Estimated by a model fitted to DFT

At the ML-predicted r2SCAN+rVV10 level, the fcc Pd(100)/hexagonal ZnO(10-10) interface (remark: this method failed a lab check: work of separation) shows a work of interfacial separation of 1.9 J/m2.

At the ML-predicted r2SCAN+rVV10 level, the cubic YPt3(100)/tetragonal FePt(101) interface shows a work of interfacial separation of 3.4 J/m2.

At the ML-predicted r2SCAN+rVV10 level, the marcasite-type CuSe2(010)/monoclinic NbSb2(20-1) interface shows a work of interfacial separation of 0.7 J/m2.

At the ML-predicted r2SCAN+rVV10 level, the tetragonal Zr2Si(001)/rutile CoF2(100) interface (remark: this method failed a lab check: work of separation) shows a work of interfacial separation of 2.7 J/m2.

According to ML-predicted r2SCAN+rVV10, the monoclinic TaAs2(20-1)/orthorhombic Zr2Se(100) interface has a work of interfacial separation of 1.6 J/m2.

At the ML-predicted r2SCAN+rVV10 level, the Cd(0001)/spinel-type ZnGa2O4(001) interface (remark: this method failed a lab check: a work of adhesion's change between two substrates) shows a work of separation (WoS) of 0.9 J/m2.

At the ML-predicted r2SCAN+rVV10 level, P63/mmc Zr(0001) on P-3m1 Ag2F(10-10) shows a work of interfacial separation of 4 J/m2.

According to ML-predicted r2SCAN+rVV10, the cubic TiC(100)/rock-salt GdSb(100) interface has a work of interfacial separation of 2 J/m2.

According to ML-predicted r2SCAN+rVV10, the hexagonal Dy(10-10)/hexagonal Hf3Al3C5(0001) interface has a work of interfacial separation of 2.9 J/m2.

At the ML-predicted r2SCAN+rVV10 level, P63/mmc WB2(10-12) on Fm-3m TbTe(100) shows a work of interfacial separation of 1.8 J/m2.

According to ML-predicted r2SCAN+rVV10, the TiAl(101)/rock salt-type BaO(001) interface (remark: this method failed a lab check: a work of adhesion's change between two substrates) has a work of separation (WoS) of 1.1 J/m2.

According to ML-predicted r2SCAN+rVV10, the cubic TiIr3(110)/hexagonal MnAs(10-10) interface has a work of interfacial separation of 3.7 J/m2.

According to ML-predicted r2SCAN+rVV10, the cubic LaPt2(111)/hexagonal Tm(0001) interface has a work of interfacial separation of 3.1 J/m2.

At the ML-predicted r2SCAN+rVV10 level, the tetragonal NbAs(001)/orthorhombic NiSi(011) interface shows a work of interfacial separation of 3.8 J/m2.

At the ML-predicted r2SCAN+rVV10 level, the orthorhombic Ag2BaSnSe4(001)/tetragonal Bi2O2Te(101) interface shows a work of interfacial separation of 0.4 J/m2.

According to ML-predicted r2SCAN+rVV10, P63mc Ru7B3(0001) on P-3m1 NiTe2(0001) has a work of interfacial separation of 2.9 J/m2.

At the ML-predicted r2SCAN+rVV10 level, the ε-Cu15Si4(110)/bcc Mo(110) interface shows a work of interfacial separation of 4.1 J/m2.

At the ML-predicted r2SCAN+rVV10 level, the tetragonal AgLaOS(001)/tetragonal SrS2(112) interface shows a work of interfacial separation of 1.1 J/m2.

According to ML-predicted r2SCAN+rVV10, the orthorhombic IrGe(011)/orthorhombic GeS(100) interface (remark: this method failed a lab check: work of separation) has a work of interfacial separation of 1.1 J/m2.

According to ML-predicted r2SCAN+rVV10, the monoclinic Ni3Sn4(100)/rhombohedral RbTbS2(0001) interface (remark: this method failed a lab check: work of separation) has a work of interfacial separation of 0.4 J/m2.

According to ML-predicted r2SCAN+rVV10, the fcc Rh(100)/orthorhombic Y3Ge5(001) interface has a work of interfacial separation of 4 J/m2.

At the ML-predicted r2SCAN+rVV10 level, the β-Zr2N2S(0001)/cubic GaN(110) interface shows a work of interfacial separation of 1.9 J/m2.

At the ML-predicted r2SCAN+rVV10 level, Pm-3m HoMg(110) on Fm-3m Ag(111) shows a work of interfacial separation of 2.2 J/m2.

At the ML-predicted r2SCAN+rVV10 level, the L12 Ni3Si(100)/TiSi2(001) (Cmcm) interface shows a work of interfacial separation of 4.7 J/m2.